Estimates for ideal, clean interfaces

[ML-predicted r²SCAN+rVV10] Pm-3n V3Sn(100) on Pnma SrCaSn(100) (remark: this method failed a lab check: work of separation): work of separation = 1.67 J/m²
[ML-predicted r²SCAN+rVV10] Zn(0001)/YTaO4(010) interface (remark: this method failed a lab check: a work of adhesion's change between two substrates): work of separation = 0.48 J/m²
[ML-predicted r²SCAN+rVV10] TaTe2(20-1) [C2/m] on a Co(110) [Fm-3m] substrate: work of separation = 1.56 J/m²
[ML-predicted r²SCAN+rVV10] TiO2(101) [P42/mnm] on a MgBe2N2(10-11) [P-3m1] substrate: work of separation = 1.26 J/m²
[ML-predicted r²SCAN+rVV10] V6Si5(010) [Ibam] on a Cs2ZrCl6(100) [Fm-3m] substrate (remark: this method failed a lab check: work of separation): work of separation = 0.29 J/m²
[ML-predicted r²SCAN+rVV10] Ta2C(01-11) [P-3m1] on a TaB(001) [Cmcm] substrate: work of separation = 4.71 J/m²
[ML-predicted r²SCAN+rVV10] TbHg(110) [Pm-3m] on a Cu2SiS3(010) [Cc] substrate (remark: this method failed a lab check: work of separation): work of separation = 1.98 J/m²
[ML-predicted r²SCAN+rVV10] Os(10-10) [P63/mmc] on a Ba2NF(0001) [R-3m] substrate (remark: this method failed a lab check: work of separation): work of separation = 1.27 J/m²
[ML-predicted r²SCAN+rVV10] RuAl(110)/Sr-terminated SrVO3(001) interface (remark: this method has passed no lab check, and failed one on pairs that react): work of separation = 1.05 J/m²
[ML-predicted r²SCAN+rVV10] LaPd3(100) [Pm-3m] on a MoO2(010) [P21/c] substrate: work of separation = 2 J/m²
[ML-predicted r²SCAN+rVV10] HgCdTe2(100) [P-4m2] [zincblende (110)] on a ZrS3(001) [P21/m] substrate: work of separation = 0.21 J/m²
[ML-predicted r²SCAN+rVV10] Rh(111) on B-ended YB2(0001) (aluminium diboride structure) (remark: this method has passed no lab check, and failed one on pairs that react): work of separation = 5.91 J/m²
[ML-predicted r²SCAN+rVV10] Sr4As2O(001) [I4/mmm] on a Co3O4(100) [Fd-3m] substrate: work of separation = 2.63 J/m²
[ML-predicted r²SCAN+rVV10] Dy(10-10) [P63/mmc] on a TiSi2(010) [Cmcm] substrate: work of separation = 3.39 J/m²
[ML-predicted r²SCAN+rVV10] LaZn(110) [Pm-3m] on a Cu3Au(111) [Pm-3m] substrate: work of separation = 2.51 J/m²
[ML-predicted r²SCAN+rVV10] IrO2(100) [P42/mnm] on an Ir3Si(101) [I4/mcm] substrate: work of separation = 2.78 J/m²
[ML-predicted r²SCAN+rVV10] Hf2Ge(112) [I4/mcm] on a W5Si3(101) [I4/mcm] substrate: work of separation = 4.41 J/m²
[ML-predicted r²SCAN+rVV10] Rh2P(110) [Fm-3m] on a RbIO3(11-20) [R3m] substrate (remark: this method failed a lab check: work of separation): work of separation = 0.76 J/m²
[ML-predicted r²SCAN+rVV10] ZnGeN2(010) [Pna21] on a Ga2O3(01-12) [R-3c] substrate: work of separation = 3.06 J/m²
[ML-predicted r²SCAN+rVV10] ZrO2(110) [Fm-3m] on a Sc2S3(001) [Fddd] substrate: work of separation = 1.54 J/m²
[ML-predicted r²SCAN+rVV10] Pd(001)/Ta2B(101) interface (remark: this method has passed no lab check, and failed one on pairs that react): work of separation = 4.95 J/m²
[ML-predicted r²SCAN+rVV10] Sr(111)/LiTaO3(11−20) interface (remark: this method failed a lab check: a work of adhesion's change between two substrates): work of separation = 1.42 J/m²
[ML-predicted r²SCAN+rVV10] W(100) [Im-3m] on a Rb2Te(111) [Fm-3m] substrate (remark: this method failed a lab check: work of separation): work of separation = 0.76 J/m²
[ML-predicted r²SCAN+rVV10] TiAl(001) [P4/mmm] on a SrNb4O6(001) [P4/mmm] substrate: work of separation = 2.47 J/m²
[ML-predicted r²SCAN+rVV10] FeNi(001) [P4/mmm] on a NaNO3(0001) [R-3c] substrate (remark: this method failed a lab check: work of separation): work of separation = 2.06 J/m²
[ML-predicted r²SCAN+rVV10] AlB2(10-11) [P6/mmm] on a C(0001) [P63/mmc] substrate: work of separation = 0.38 J/m²
[ML-predicted r²SCAN+rVV10] Ti2GaC(0001) [P63/mmc] on a GaN(0001)B [P63mc] substrate (remark: this method failed a lab check: work of separation): work of separation = 4.74 J/m²
[ML-predicted r²SCAN+rVV10] Hf2Ge(211) [I4/mcm] on a Ge4As2Te7(0001) [R-3m] substrate (remark: this method failed a lab check: work of separation): work of separation = 1.5 J/m²
[ML-predicted r²SCAN+rVV10] Fm-3m Pt(100) on R-3m BaNiF6(11-20) (remark: this method failed a lab check: work of separation): work of separation = 1.02 J/m²
[ML-predicted r²SCAN+rVV10] TiAl(110) [P4/mmm] on an YSi(111) [Cmcm] substrate: work of separation = 2.27 J/m²
[ML-predicted r²SCAN+rVV10] SrMg(100) [Pm-3m] on a CaNb2O4(100) [Pbcm] substrate (remark: this method failed a lab check: work of separation): work of separation = 1.2 J/m²
[ML-predicted r²SCAN+rVV10] PtCoO2(01-12) [R-3m] on an AuI(001) [P42/ncm] substrate (remark: this method failed a lab check: work of separation): work of separation = 0.45 J/m²